{"compound": "orthorhombic Y₃TaO₇ (010) covered by rock-salt CdO (100)", "method": "ML-r2SCAN+rVV10 with HSE06 band edges", "E_v(CdO) - E_v(Y₃TaO₇) [eV]": 0.00}
{"compound": "R-3m SnSb2Te4(0001) on I-42d AgGaTe2(110)", "method": "ML-r2SCAN+rVV10 with HSE06 band edges", "E_v(SnSb₂Te₄) - E_v(AgGaTe₂) [eV]": 0.29}
{"compound": "P212121 ZnO2H2(101) on F-43m SiC(110)", "method": "ML-r2SCAN+rVV10 with HSE06 band edges", "E_v(ZnO₂H₂) - E_v(SiC) [eV]": -2.58}
{"compound": "monoclinic MgWO₄ (010) covered by cubic KCl (100)", "method": "ML-r2SCAN+rVV10 with HSE06 band edges", "E_v(KCl) - E_v(MgWO₄) [eV]": -0.10}
{"compound": "hexagonal WSe₂ (0001) covered by cubic Rb₂SnCl₆ (110)", "method": "ML-r2SCAN+rVV10 with HSE06 band edges", "E_v(Rb₂SnCl₆) - E_v(WSe₂) [eV]": -3.22}
{"compound": "trigonal CdAs₂O₆ (101̄0) covered by pyrochlore Gd₂Ti₂O₇ (100)", "method": "ML-r2SCAN+rVV10 with HSE06 band edges", "remark": "4f levels left out", "E_v(Gd₂Ti₂O₇) - E_v(CdAs₂O₆) [eV]": 0.57}
{"compound": "cubic Cu₃TaS₄ (110) covered by rhombohedral Bi₂Se₃ (0001)", "method": "ML-r2SCAN+rVV10 with HSE06 band edges", "E_v(Bi₂Se₃) - E_v(Cu₃TaS₄) [eV]": -0.42}
{"compound": "NdNiP (110) (F4̄3m) covered by cubic BaF₂ (110)", "method": "ML-r2SCAN+rVV10 with HSE06 band edges", "remark": "4f levels left out", "E_v(BaF₂) - E_v(NdNiP) [eV]": -6.44}